These calculated values have been blurred a little, so none is exact.

In the approximate r2SCAN meta-GGA description of a defect pair of hafnium-site aluminum and lithium at an interstitial site in monoclinic hafnium(IV) oxide, the transition level above valence band (+1/0) is about 0.42 eV.
According to approximate r2SCAN meta-GGA, the transition level above valence band (+1/0) for a defect pair of zirconium-site hafnium and fluorine at an interstitial site in monoclinic zirconium(IV) oxide (remark: Hf_Zr–F_i(+1) can rearrange into a lower defect; Hf_Zr–F_i can rearrange into a lower defect) equals about 0.5 eV.
In the case of a defect pair of gallium-site cadmium and a phosphorus-site vacancy in zinc-blende gallium monophosphide (F-43m, cubic), the transition level above valence band (0/-1) from approximate r2SCAN meta-GGA is 1.78 eV.
The approximate PBE0 data give the transition level above valence band (-1/-2) for a defect pair of zirconium-site silicon and an oxygen-site vacancy in monoclinic zirconium(IV) oxide (P2$_{1}$/c, monoclinic) as about 5.06 eV.
Method: approximate PBE0; property: transition level above valence band (+2/+1); structure: Al on Sc's site next to a vacancy of O in cubic Sc2O3 (Ia-3); value: about 3.97 eV.
For reference, the approximate r2SCAN meta-GGA transition level above valence band (+2/+1) for a defect pair of silicon on the hafnium site and silicon on the hafnium site in hafnium(IV) silicate (I4$_{1}$/amd, tetragonal) is -0.5 eV.
Method: approximate HSE06 hybrid DFT; property: transition level above valence band (+3/+2); structure: a defect pair of aluminum-site silicon and an aluminum-site vacancy in corundum (aluminum(III) oxide) (remark: Si_Al–v_Al(+3) can rearrange into a lower defect; the host may rearrange around Si_Al–v_Al(+3); Si_Al–v_Al(+2) can rearrange into a lower defect; the host may rearrange around Si_Al–v_Al(+2); Si_Al–v_Al can rearrange into a lower defect); value: 0.44 eV.
Approximate HSE06 hybrid DFT predicts the transition level above valence band (+1/0) for a defect pair of silicon-site aluminum and silicon-site magnesium in α-quartz silicon(IV) oxide (remark: the host may rearrange around Al_Si–Mg_Si(+1); the host may rearrange around Al_Si–Mg_Si(0)) to be about 1.05 eV.
Within the approximate HSE06 hybrid DFT approximation, the transition level above valence band (+1/0) for a defect pair of zirconium-site hafnium and zirconium-site silicon in monoclinic zirconium(IV) oxide takes the value about 1.18 eV.
